Approximate values from a learned model for real and hypothetical materials.

According to ML-r2SCAN, tetragonal CsLaCuGe₃Pt₂ (I4/mmm) has a plasma energy of 3.86 eV.

According to ML-r2SCAN, Zn3PtCu (Cmmm) has a plasma energy of 6.68 eV.

According to ML-r2SCAN, monoclinic Sc₈Fe₂Al (C2/m) has a plasma energy of 1.47 eV.

At the ML-r2SCAN level, rhombohedral TaRu₃ (R-3m) shows a plasma energy of 5.26 eV.

At the ML-r²SCAN, from the Fermi surface level, orthorhombic Ba₂Pt₂Sn (Immm) shows an average unscreened plasma frequency of 3.62 eV.

At the ML-r2SCAN level, hexagonal YTiC₂ (P6₃/mmc) shows a plasma energy of 3.76 eV.

At the ML-r2SCAN level, GaFeCo3Sn5Au3 (I4mm) shows a plasma energy of 3.25 eV.

According to ML-r2SCAN, orthorhombic Tc₄As₃ (Pnma) has a plasma energy of 1.89 eV.

According to ML-r2SCAN, orthorhombic Sr₂Cu₄Pb₃ (Cmce) has a plasma energy of 3.41 eV.

According to ML-r2SCAN, rhombohedral Fe₂GeBi₂Ir₆ (R32) has a plasma energy of 2.39 eV.

At the ML-r2SCAN level, orthorhombic Lu₆Tl₆Fe₃Co₆CuNi₂ (Pmm2) shows a plasma energy of 2.48 eV.

According to ML-r2SCAN, tetragonal Ca₂Ir₃MnAs₄ (P-4m2) has a plasma energy of 2.98 eV.